Surrogate-model predictions

ML-estimated r2SCAN gives the P_O–V_O complex in the -1 charge state in Al2O3 in C2/m (θ-phase) a diffusion barrier of 4.23 eV.
surrogate HSE06 gives Ag on Hf's site next to interstitial Mn in monoclinic HfO2 in P21/c a binding energy of the +2 complex of 2.97 eV.
surrogate HSE06 predicts that Pd in place of one Si atom beside Au on the C site in 4H-SiC has a binding energy of the neutral pair of 1.92 eV.
estimated HSE06 gives a substitutional chlorine dopant complexed with interstitial vanadium in c-elemental silicon (remark: shallow levels aren't counted) a transition level above valence band (+2/+1) of 0.37 eV.
ML-estimated HSE06 gives As on Al's site next to Ca on Al's site in wurtzite AlN a reaction energy gain for As_Al(-2) + Ca_Al(-1) → As_Al–Ca_Al(-3) of -0.49 eV.
ML-estimated HSE06 predicts that a complex of substitutional fluorine on the oxygen sublattice and a zinc atom occupying a zirconium site in monoclinic ZrO2 (remark: shallow levels aren't counted) has a transition level for +1/-1 relative to the VBM of 0.97 eV.
ML-estimated r2SCAN predicts that Al migration by the interstitial mechanism in GeO2 in P42/mnm (rutile, charge +1) has a hopping barrier for long-range diffusion of 1.82 eV.
ML-estimated HSE06 gives Be on Ga's site next to Sr on Ga's site in wurtzite GaN in P63mc a binding energy of the pair in charge state 0 of 1.27 eV.
ML-HSE06 predicts that Ta on Y's site next to interstitial C in bixbyite Y2O3 (remark: shallow levels aren't counted) has a +3/+2 ionization level above the VBM of 2.08 eV.
surrogate HSE06 predicts that a nearest-neighbor pair of an O_i interstitial and a P atom occupying an O site in α-quartz SiO2 (remark: shallow levels aren't counted) has a (0/-1) level measured from the valence band maximum of 4.72 eV.
ML-HSE06 predicts that the first-neighbour pair formed by the Cu_i defect and O at an interstitial site in bixbyite In2O3 has a complex binding energy for total charge -1 of 1.35 eV.
ML-HSE06 predicts that Re on the In site next to a Cr_i interstitial in zinc-blende InP (remark: shallow levels aren't counted) has a transition level above valence band (+1/0) of 1.05 eV.